# Approximate values from a learned model for possibly hypothetical materials

SrSiN2 (P21/c), interstitial N
functional: ML-r2SCAN with HSE06 band edges
remark: further charges may be stable
(0/-) acceptor level above the valence band: 1.70 eV

TiSb3O6(10-11) surface (#148), from the bulk band edges
functional: ML-HSE06
ionization energy: 5.30 eV